This document contains no calculations or measurements, only machine-learned estimates of what each named method would give. Some random noise has been added.

With the ML-predicted r2SCAN+rVV10 functional, the film-substrate work of separation (including relaxation, with the impurity remaining on the surface where it is more stable) for Cu(111) bonded to Mo2N(001) with 12.0 atoms/nm² of sulfur in between (remark: this method has passed no lab check, and failed one on pairs that react) works out to 1.57 J/m^2.
The entry for Pt on Si's site next to interstitial N in diamond cubic Si (Fd-3m) records the ML-predicted DFT-HSE06 binding energy (positive if they attract) (between neutral defects) as about 1.3 eV.
System: an interface holding 0.50 ML of hydrogen between Sn(100) and Ti-terminated Ti5Si3(0001) (remark: this method has passed no lab check, and failed one on pairs that react); functional: ML-predicted r2SCAN+rVV10; separation energy per unit area (after relaxation, impurity kept on the side that minimizes the energy): 1.65 J/m^2.
At the ML-predicted DFT-HSE06 level, the pairing energy for neutral pair from neutral constituents (positive means attraction) for Ta on Ti's site next to interstitial Zr in anatase TiO2 (I41/amd) is -0.25 eV.
ML-predicted DFT-HSE06 | Be on Ge's site next to La on Ge's site in diamond-cubic Ge (Fd-3m) | Eb (neutral pair from neutral constituents, > 0 is attractive) | 1.4 eV
Within the ML-predicted DFT-r2SCAN approximation, the relaxed separation energy per unit area for Ni(111) bonded to LaOBr(001) with oxygen at a coverage of 0.33 ML in between (remark: not checked against measurements) takes the value about 0.3 J/m^2.
Applied to a close oxygen Frenkel pair (V(O)–O(i)) in rutile titanium dioxide, ML-predicted DFT-HSE06 gives the binding energy (positive if they attract) (between neutral defects) as 5.6 eV.
In this work, the sequential binding energy (energy with which the preformed neutral cluster holds one further neutral interstitial) for one nickel atom in an interstitial position bound to the dopant-decorated vacancy Ga2V in elemental silicon-I at the ML-predicted DFT-HSE06 level is 2.7 eV.
Note on the TiN(001)/CoSi(001) junction incorporating 6.5 atoms/nm² of oxygen (remark: not checked against measurements): relaxed interfacial work of separation with ML-predicted DFT-r2SCAN is 1.1 J/m^2.
[ML-predicted DFT-HSE06] The complex binding energy (> 0 is attractive) for neutral defects for N on As's site next to interstitial C in zinc-blende GaAs (F-43m) is 2.66 eV.
The ML-predicted DFT-HSE06 functional places the binding energy of the complex (neutral pair from neutral constituents, positive = bound) for a defect pair of a substitutional vanadium dopant and a substitutional Li dopant in diamond-cubic Ge (Fd-3m) at about 1.8 eV.
Using ML-predicted DFT-r2SCAN, we find that the segregation energy (best interface site versus semiconductor bulk, negative values favour pile-up) for a single bismuth atom replacing Si in the interfacial region of NiSi (MnP type)/SiGe(100) (remark: an idealized interface) is -0.94 eV.
